Calculated results with some random noise added

{"formula": "HfZrO4", "sg": "Pc", "case": "Mg on Hf's site next to a vacancy of O, an ordered alloy", "xc": "approximate hybrid DFT (HSE06)", "remark": "the host may rearrange around Mg_Hf(0)", "association energy for neutral defects (> 0 is attractive) [eV]": 6.72}